Ho2Zn(SO4)2(TeO3)2 (P-1) by ML-r²SCAN (remark: without LO-TO splitting) => ω_max(Γ) 1174 1/cm
rhombohedral barium nickel trioxide (R32, no. 155) by ML-r2SCAN+U (remark: without LO-TO splitting) => ω_max(Γ) 642 1/cm